orthorhombic potassium lithium manganese oxide (K2LiMnO4) (Fddd, no. 70), (001) surface plane, from the bulk band edges by ML-r²SCAN+U → VBM depth below vacuum 4.11 eV
monoclinic N2S2SrZr2(11-1) surface (C2/c, no. 15), from the bulk band edges by ML-DFT-r2SCAN → VBM depth below vacuum 5.14 eV
trigonal FeMn2O9Sr2Y(01-11) surface (P3, no. 143), from the bulk band edges by ML-r²SCAN+U → VBM depth below vacuum 5.77 eV
orthorhombic K2S2Se(110) surface (Cmc21, no. 36), from the bulk band edges by ML-DFT-HSE06 → VBM depth below vacuum 4.66 eV